Estimates for ideal, clean interfaces

Fm-3m SrSe (100) with a Fm-3m Ac (100) overlayer was studied in ML-predicted r²SCAN+rVV10 (remark: this method failed a lab check: work of separation), where its work of interfacial separation equals 0.7 J m-2.
Within ML-predicted r²SCAN+rVV10, Pbcm PbO (100) with a Fd-3m LaRu2 (111) overlayer (remark: this method failed a lab check: work of separation) is found to have a work of interfacial separation of 1 J m-2.
P4/nmm WO3 (001) with a Fm-3m Rb2TeCl6 (100) overlayer was studied in ML-predicted r²SCAN+rVV10, where its work of interfacial separation equals 0.2 J m-2.
Si-terminated caesium chloride-type RuSi (111) covered by Os (0001) was studied in ML-predicted r²SCAN+rVV10 (remark: this method has passed no lab check, and failed one on pairs that react), where its work of separation (WoS) equals 4.5 J m-2.
FeB-type TiSi (001) covered by Sr (001) was studied in ML-predicted r²SCAN+rVV10 (remark: this method has passed no lab check, and failed one on pairs that react), where its work of separation (WoS) equals 1.4 J m-2.
Within ML-predicted r²SCAN+rVV10, Pnma LaBO3 (100) with a P41212 SiO2 (101) overlayer is found to have a work of interfacial separation of 2.8 J m-2.
Within ML-predicted r²SCAN+rVV10, Fm-3m KF (100) with a P-31m SrSb2O6 (10-12) overlayer is found to have a work of interfacial separation of 0.6 J m-2.
Im-3m Mo (100) with a Pm-3m Ba3SnO (100) overlayer was studied in ML-predicted r²SCAN+rVV10, where its work of interfacial separation equals 2.1 J m-2.
I4/mmm TiAl3 (001) with a Fd-3m NdMg2 (100) overlayer was studied in ML-predicted r²SCAN+rVV10, where its work of interfacial separation equals 2.4 J m-2.
Fm-3m HoTe (100) with an I4/mcm V5Si3 (100) overlayer was studied in ML-predicted r²SCAN+rVV10, where its work of interfacial separation equals 2.2 J m-2.
Within ML-predicted r²SCAN+rVV10, Ni(111) on MgCO3(10−14) (calcite structure) (remark: this method failed a lab check: a work of adhesion's change between two substrates) is found to have a work of separation (WoS) of 0.7 J m-2.
Within ML-predicted r²SCAN+rVV10, Cmcm HfSi2(001) on C2/c GdNbO4(010) (remark: this method failed a lab check: work of separation) is found to have a work of interfacial separation of 1.3 J m-2.
Within ML-predicted r²SCAN+rVV10, I4/mmm In (110) with a P63/mmc La (0001) overlayer is found to have a work of interfacial separation of 2 J m-2.
P-3m1 Ag2F (01-11) with a Fm-3m TiC (100) overlayer was studied in ML-predicted r²SCAN+rVV10, where its work of interfacial separation equals 1.9 J m-2.
Pnma LaAsTe (100) with an Im-3m Mo (110) overlayer was studied in ML-predicted r²SCAN+rVV10 (remark: this method failed a lab check: work of separation), where its work of interfacial separation equals 2.1 J m-2.
Within ML-predicted r²SCAN+rVV10, Mn5Si3-type Ti5Si3 (10−10) covered by Ni (001) (remark: this method has passed no lab check, and failed one on pairs that react) is found to have a work of separation (WoS) of 5.2 J m-2.